tetragonal CaPb2Cl6 (space group No. 136) by ML-r²SCAN+rVV10 (remark: without LO-TO splitting) => top zone-centre optical mode 257 cm-1
hexagonal CsLiMgH4 (space group No. 173) by ML-r²SCAN (remark: without LO-TO splitting) => top zone-centre optical mode 1384 cm-1
trigonal GdTaTiMn2O10 (space group No. 143) by ML-r²SCAN (remark: without LO-TO splitting) => top zone-centre optical mode 797 cm-1
monoclinic CaHfGeO5 (space group No. 15) by ML-r²SCAN (remark: without LO-TO splitting) => top zone-centre optical mode 868 cm-1
KNaP3 (space group Fmmm) by ML-r²SCAN (remark: without LO-TO splitting) => top zone-centre optical mode 505 cm-1
trigonal ordered CsSe0.5S0.5 (space group No. 157) by ML-r²SCAN (remark: without LO-TO splitting) => top zone-centre optical mode 357 cm-1
tetragonal LaRu2P2 (space group No. 139) by ML-r²SCAN (remark: without LO-TO splitting) => top zone-centre optical mode 385 cm-1
tetragonal ScMn3Zn2Si2B6 (space group No. 123) by ML-r²SCAN (remark: without LO-TO splitting) => top zone-centre optical mode 901 cm-1
Na3Al2Br9 (space group P63/mmc) by ML-r²SCAN (remark: without LO-TO splitting) => top zone-centre optical mode 391 cm-1
Cd3In2Te6 (space group C2) by ML-HSEsol (remark: without LO-TO splitting) => top zone-centre optical mode 179 cm-1
triclinic Ce2Ge3O9 (space group No. 2) by ML-r²SCAN+U (remark: without LO-TO splitting) => top zone-centre optical mode 826 cm-1
BaZnAs2O5 (space group C2/c) by ML-r²SCAN (remark: without LO-TO splitting) => top zone-centre optical mode 822 cm-1
orthorhombic K2RbO4 (space group No. 62) by ML-r²SCAN+U (remark: without LO-TO splitting) => top zone-centre optical mode 982 cm-1
cubic BaLuF7 (space group No. 205) by ML-r²SCAN (remark: without LO-TO splitting) => top zone-centre optical mode 495 cm-1
tetragonal Ga2S5 (space group No. 87) by ML-r²SCANh (remark: without LO-TO splitting) => top zone-centre optical mode 441 cm-1
hexagonal P3AuC3 (space group No. 182) by ML-r²SCANh (remark: without LO-TO splitting) => top zone-centre optical mode 1457 cm-1
monoclinic KAlGe2O6 (space group No. 15) by ML-r²SCAN (remark: without LO-TO splitting) => top zone-centre optical mode 941 cm-1
rhombohedral ZrGeO3 (space group No. 148) by ML-HSE06 (remark: without LO-TO splitting) => top zone-centre optical mode 713 cm-1
orthorhombic Ca2TiO4 (space group No. 62) by ML-HSE06 (remark: without LO-TO splitting) => top zone-centre optical mode 822 cm-1
trigonal Ca2MnFe3F12 (space group No. 164) by ML-r²SCAN+U (remark: without LO-TO splitting) => top zone-centre optical mode 499 cm-1
tetragonal cadmium indium telluride (CdIn2Te4) (space group No. 82) by ML-HSEsol (remark: without LO-TO splitting) => top zone-centre optical mode 178 cm-1
perovskite lanthanum rhodate by ML-r²SCAN (remark: without LO-TO splitting) => top zone-centre optical mode 601 cm-1
kesterite copper zinc silicon selenide by ML-r²SCAN+rVV10 (remark: without LO-TO splitting) => top zone-centre optical mode 399 cm-1
monoclinic CdScF5 (space group No. 15) by ML-r²SCAN (remark: without LO-TO splitting) => top zone-centre optical mode 573 cm-1